Estimates, from a fitted model

For each compound: ML-estimated bandgap [eV]; ML-estimated enthalpy of formation [eV/atom]
GdCd$_4$Bi$_3$O$_{10}$ is 2.78 -1.60
CdAl4Sb4O is 1.01 -0.55
GaSb$_2$S$_4$Cl (C2/m, No. 12) is 1.91 -0.58
BaCu$_2$SnTe$_4$ is 0.85 -0.64
TlCu$_3$GeTe$_4$ is 0.62 -0.17
Ba$_{1.6}$Ca$_{0.4}$SiTe$_2$Se$_2$ is 1.94 -1.45
AgDySe2 is 1.76 -1.36
Cd0.11Hg0.89Te is 0.15 -0.20
ordered Ag$_2$Se$_{0.5}$Te$_{0.5}$ is 0.14 -0.12
CdBrCl is 5.03 -1.23
Cs$_3$Sb$_{0.92}$Bi$_{1.08}$Br$_9$ is 2.39 -1.32
Ba$_{1.8}$Sr$_{0.2}$InSbSe$_5$ is 1.91 -1.30
Bi0.96Ga1.04Se3 is 1.26 -0.52
Sr$_2$Ni$_{0.77}$Zn$_{0.23}$TeO$_6$ is 3.86 -2.28
CaZn$_{0.5}$Cd$_{1.5}$Sb$_2$ is 0.43 -0.51
La$_{0.9}$Er$_{0.1}$TiO$_3$ is 0.21 -3.55
Li$_2$HgGeSe$_4$ is 1.72 -0.73
Fe$_2$Mo$_9$Se$_{11}$ (R-3, No. 148) is 0.60 -0.52
CsPbBr0.41Cl2.59 is 2.84 -1.63
PH$_8$N$_4$F is 6.32 -0.54
Ga$_3$AgTe$_5$ is 1.19 -0.40
CrBi$_2$Br$_2$O$_{11}$ is 2.68 -0.68
Ba$_8$Ga$_2$IrO$_{14}$ is 0.92 -2.61
Na2GeSe3 is 2.39 -0.88